Task: estimate the ML-HSE result for ZrSi2P4 [R-3, No. 148].
Answer: formation energy -0.41 eV/atom

Task: estimate the ML-r²SCAN result for Hf2Pd9In [Pnma, No. 62].
Answer: estimated band gap 0.00 eV

Q: What does ML-r²SCAN give for the (121) surface of K24Mo11O45 [Pm] (from the bulk band edges)?
A: The ionization energy is 4.63 eV.

Q: What does ML-r2SCAN+rVV10 with HSE06 band edges give for the cubic RuAl (100)/monoclinic Sc2Si2O7 (110) contact (remark: this method failed a lab check)?
A: The electron barrier is 1.99 eV.